compound	space group	method	estimated band gap Eg [eV]
Ta8Ti2Fe2NiRu6	No. 164	ML-r²SCAN	0.00
Sc3Pd8Au	R3m	ML-r²SCAN	0.00